MgInMoO4 in #74 by ML-r2SCAN+U and HSE06 → static permittivity 8.9
InSb2S4Cl in #12, Zn substitutional on In by ML-r2SCAN+rVV10 with HSE06 band edges (remark: further charges may be stable) → transition level above valence band (0/-1) 0.13 eV
Y2SnP in #166 by ML-r2SCAN+rVV10 (remark: without LO-TO splitting) → top optical phonon 288 cm-1
Ta3Ti in #223, Ta hopping between interstitial positions, path: the easiest by ML-r2SCAN on a learned potential's paths → migration barrier 0.17 eV